Values estimated by a neural network for real and hypothetical materials:

La(111) on TeO2(101) (paratellurite structure) was studied in ML-r2SCAN+rVV10 (remark: this method failed a lab check), where its work of separation W$_{sep}$ equals 4.50 J m-2.

Within ML-r2SCAN, amorphous Si75Mg18Al7 oxide (remark: a learned potential made the glass) is found to have an estimated electronic gap counting tail states of 4.56 eV.

Within ML-r2SCAN, Cr$_2$Pt$_2$N (P6$_3$/mmc, hexagonal) is found to have a bulk resistivity at room temperature of 25.0 μΩ-cm.

Within ML-r2SCAN+rVV10, Hf$_2$TiMnS$_8$ (P2$_1$/m, monoclinic) is found to have a bulk elastic modulus of 37.5 GPa.

Within ML-r2SCAN, LiBeSb (10$\bar{1}$3) (P$\bar{3}$m1, trigonal) is found to have a γ$_{surf}$ of 0.53 J m-2.

Ag$_8$HgCd$_{15}$Bi$_8$S$_{32}$ (I$\bar{4}$, tetragonal) was studied in ML-r2SCANh, where its estimated bandgap equals 1.89 eV.

Within ML-r2SCAN, the (011) surface of CaGaGe3As4 (Imm2) is found to have a work function Φ of 4.55 eV.

La$_2$O$_3$ (100) (Pccn, orthorhombic) (from the bulk band edges) was studied in ML-HSE06, where its ionisation energy equals 5.88 eV.